Machine-learned estimates follow: all values approximate what the named method would give, and none is a calculation or measurement. Some random noise has been added.

Density functional theory with ML-estimated r2SCAN puts the segregation energy (dopant energy at the best interface site minus that inside the semiconductor) for C substituting for Si where Nb3Ge (A15) meets SiGe(110) (remark: an idealized interface) at -2.25 eV.
The ML-estimated r2SCAN data give the solute segregation energy (energy with the dopant at its preferred interface site less that with it in the semiconductor) for substitutional Te at the buried interface of Mo3Si-covered Ge(110) (remark: an idealized interface) as -2.4 eV.
In this work, the interface segregation energy for the CuTe/Si(110) interface with Zn at a site normally held by Si (remark: an idealized interface) at the ML-estimated r2SCAN level is -2.2 eV.
The entry for an interstitial Na atom in the interfacial region of Cr/Si(001) (remark: an idealized interface) records the ML-estimated r2SCAN dopant segregation energy (best interface site relative to the semiconductor interior, negative if the interface is preferred) as -1.97 eV.
For a single Co interstitial at the ErZn12/SiGe(110) interface (remark: an idealized interface), the segregation energy (final minus initial energy as the dopant leaves the semiconductor interior for the best interface site) expected from ML-estimated r2SCAN is about -0.95 eV.
The ML-estimated r2SCAN number for the bulk-to-interface segregation energy of an interstitial Cr atom at the interface of SiGe3(001) with an overlayer of amorphous SiO2 (remark: an idealized interface; a learned potential made the glass) is -2.1 eV.
ML-estimated r2SCAN | the Fe_i defect at the interface that SiGe(110) forms with Ti5Ge3 (remark: an idealized interface) | energy of segregation (dopant at the optimal interface site minus dopant in the semiconductor) | about -2.1 eV
ML-estimated r2SCAN dopant segregation energy (best interface site relative to the semiconductor interior, negative if the interface is preferred) for Sn at a site normally held by Si at the TiB2 (AlB2 type)/Si(111) interface (remark: an idealized interface): -0.6 eV.
Applied to a substitutional Bi atom at the buried interface of Zr2Cu-covered Si(001) (remark: an idealized interface), ML-estimated r2SCAN gives the segregation energy (best interface site versus semiconductor bulk, negative values favour pile-up) as -1.60 eV.
ML-estimated r2SCAN | the Zr interstitial at an interface site in the Cu/Si(001) stack (remark: an idealized interface) | solute segregation energy (energy with the dopant at its preferred interface site less that with it in the semiconductor) | about -1.9 eV
Our ML-estimated r2SCAN estimate of the dopant segregation energy (positive if the dopant prefers the semiconductor interior to every interface site) for an interstitial N atom at the Ge(001) face beneath a layer of Hf3Rh5 (remark: an idealized interface) is about -2.84 eV.
If you need the segregation energy (final minus initial energy as the dopant leaves the semiconductor interior for the best interface site) for the Cl_i defect at the interface that Ge(110) forms with Lu3Si5 (remark: an idealized interface), ML-estimated r2SCAN gives -3.9 eV.
Density functional theory with ML-estimated r2SCAN puts the interfacial dopant segregation energy for S at an interstitial site at the interface of Mg on SiGe(110) (remark: an idealized interface) at -4.5 eV.
